These calculated values have been blurred a little, so none is exact.

For diffusion of nickel-site gold via nickel vacancies in fcc nickel, the diffusional activation energy expected from approximate DFT-r2SCAN is 2.79 eV.
In this work, the metastable (+/0) level relative to the valence band maximum for Zn on Ga's site next to a vacancy of O in β-Ga2O3 (C2/m) at the approximate DFT-r2SCAN level is 2.87 eV.
What does approximate r²SCAN+rVV10 give for the interface separation energy of a Mo(110)/WO2(100) (tugarinovite type) stack? about 2.62 J m⁻².
The approximate HSE06 + SOC value of the valence band discontinuity ΔE_v (positive if higher in InP) for the InP/InP0.125As0.875 heterojunction, pseudomorphic on InP(001) is about -0.6 eV.
